Formula & Method & Free energy of segregation to grain boundaries [eV] \\
\hline
Fe in the Mo matrix (T = 700 K) & ML-r2SCAN & -0.62 \\
Zn in Pd at 750 K & ML-r2SCAN & -0.11 \\
Pb in the Ag matrix (T = 400 K) & ML-r2SCAN & -0.34 \\
Zn in Pd at 550 K & ML-r2SCAN & -0.12 \\
Tl in the Au matrix (T = 850 K) & ML-r2SCAN & -0.37 \\
Zr in the Mo matrix (T = 650 K) & ML-r2SCAN & -0.61 \\
V solute in hcp Co at 400 K & ML-r2SCAN & -0.18 \\
Pb in the Rh matrix (T = 500 K) & ML-r2SCAN & -0.89 \\
Tc in the W matrix (T = 500 K) & ML-r2SCAN & -0.65 \\
Sr in the Ir matrix (T = 700 K) & ML-r2SCAN & -2.28 \\
S in the Ni matrix (T = 850 K) & ML-r2SCAN & -1.20 \\
N in W at 600 K & ML-r2SCAN & -2.84 \\
Zn in W at 900 K & ML-r2SCAN & -0.89 \\
Mn in Co at 750 K & ML-r2SCAN & -0.25 \\
Ca in the Cu matrix (T = 700 K) & ML-r2SCAN & -1.35 \\
Al in the Rh matrix (T = 550 K) & ML-r2SCAN & -0.18 \\
Ga in the Ti matrix (T = 600 K) & ML-r2SCAN & -0.25 \\
Ta in Ni at 650 K & ML-r2SCAN & -0.51 \\
Au in the Cu matrix (T = 700 K) & ML-r2SCAN & -0.32 \\
Re in Ni at 500 K & ML-r2SCAN & -0.15 \\
Nb in the Ni matrix (T = 500 K) & ML-r2SCAN & -0.62 \\
Mg in the Al matrix (T = 550 K) & ML-r2SCAN & -0.32 \\
Tc in the Cu matrix (T = 650 K) & ML-r2SCAN & -0.30 \\
Y in Ir at 700 K & ML-r2SCAN & -1.46 \\
Zr in the Al matrix (T = 900 K) & ML-r2SCAN & -0.42 \\
Pt in Al at 550 K & ML-r2SCAN & -0.57 \\
Pd in the Au matrix (T = 600 K) & ML-r2SCAN & -0.06 \\
Zn in the Pd matrix (T = 700 K) & ML-r2SCAN & -0.11 \\
La in the Pd matrix (T = 700 K) & ML-r2SCAN & -0.92 \\
Li in the Cu matrix (T = 900 K) & ML-r2SCAN & -0.23 \\
Na in the Al matrix (T = 550 K) & ML-r2SCAN & -0.81 \\
Li in the Cu matrix (T = 550 K) & ML-r2SCAN & -0.24 \\